formula, space group, method, compression modulus [GPa]
Ba₂Na₂Cd₂S₅, #12, ML-r2SCAN, 39
Ti₂VZn, #225, ML-r2SCAN, 115
Mg₈Ga₄C₃B, #139, ML-r2SCAN, 76
La₂Ga₃Si₅, #72, ML-r2SCAN, 82
ZnSi₄C₄, #164, ML-r2SCAN, 183
SbTe3, Im-3m, ML-r2SCAN+rVV10, 56
ZrTi₂N₃, #71, ML-r2SCAN, 277
Ca₃MoN₄, #31, ML-r2SCAN, 91